# Predictions of a model fitted to DFT for real and hypothetical materials

[ML-HSE06 + spin-orbit coupling] In0.4375Ga0.5625P/In0.4375Ga0.5625As0.4375P0.5625 on GaAs(001) (remark: this method failed a lab check): valence-band edge of In0.4375Ga0.5625P above that of In0.4375Ga0.5625As0.4375P0.5625 = -0.29 eV
[ML-HSE06 + spin-orbit coupling] junction between InGaP (In fraction 0.1875) and GaAsP (P fraction 0.375) on a (001) ZnSe substrate (remark: this method failed a lab check): valence-band edge of In0.1875Ga0.8125P above that of GaAs0.625P0.375 = -0.26 eV
[ML-HSE06 + spin-orbit coupling] In0.9375Al0.0625P/AlAs0.5625Sb0.4375 on In0.4375Al0.5625As(110) (remark: this method failed a lab check): valence-band edge of In0.9375Al0.0625P above that of AlAs0.5625Sb0.4375 = -0.43 eV
[ML-HSE06 + spin-orbit coupling] In0.1875Al0.125Ga0.6875As0.6875P0.3125/Hg0.1875Zn0.375Cd0.125Mg0.3125S on GaAs(001) (remark: this method failed a lab check): valence-band edge of In0.1875Al0.125Ga0.6875As0.6875P0.3125 above that of Hg0.1875Zn0.375Cd0.125Mg0.3125S = 1.37 eV
[ML-HSE06 + spin-orbit coupling] In0.6875Ga0.3125As0.4375P0.5625/Zn0.3125Cd0.6875S0.4375Se0.5625 on In0.625Ga0.375As(110) (remark: this method failed a lab check): valence-band edge of In0.6875Ga0.3125As0.4375P0.5625 above that of Zn0.3125Cd0.6875S0.4375Se0.5625 = 0.85 eV
[ML-HSE06 + spin-orbit coupling] junction between InAlP (In fraction 0.6875) and GaP on a (001) AlAs0.5P0.5 substrate (remark: this method failed a lab check): valence-band edge of In0.6875Al0.3125P above that of GaP = -0.10 eV
[ML-HSE06 + spin-orbit coupling] In0.5625Ga0.4375As/In0.25Al0.75As on GaSb(001) (remark: this method failed a lab check): valence-band edge of In0.5625Ga0.4375As above that of In0.25Al0.75As = 0.27 eV
[ML-HSE06 + spin-orbit coupling] junction between GaAsSb (Sb fraction 0.5) and InGaP (In fraction 0.875) on a (001) InP substrate (remark: this method failed a lab check): valence-band edge of GaAs0.5Sb0.5 above that of In0.875Ga0.125P = 0.77 eV
[ML-HSE06 + spin-orbit coupling] junction between InGaSb (In fraction 0.3125) and In0.75Al0.25As0.75Sb0.25 on a (001) InP substrate (remark: this method failed a lab check): valence-band edge of In0.3125Ga0.6875Sb above that of In0.75Al0.25As0.75Sb0.25 = 0.69 eV
[ML-HSE06 + spin-orbit coupling] junction between HgZnS (Hg fraction 0.5) and Al0.4375Ga0.5625As0.75Sb0.25 on a (001) GaAs substrate (remark: this method failed a lab check): valence-band edge of Hg0.5Zn0.5S above that of Al0.4375Ga0.5625As0.75Sb0.25 = -1.20 eV
[ML-HSE06 + spin-orbit coupling] junction between InGaP (In fraction 0.4375) and AlGaAs (Al fraction 0.4375) on a (001) GaAs substrate (remark: this method failed a lab check): valence-band edge of In0.4375Ga0.5625P above that of Al0.4375Ga0.5625As = -0.22 eV
[ML-HSE06 + spin-orbit coupling] junction between Hg0.5Mg0.5Se0.75Te0.25 and GaAs0.1875P0.1875Sb0.625 on a (110) Ge substrate (remark: this method failed a lab check): valence-band edge of Hg0.5Mg0.5Se0.75Te0.25 above that of GaAs0.1875P0.1875Sb0.625 = -0.86 eV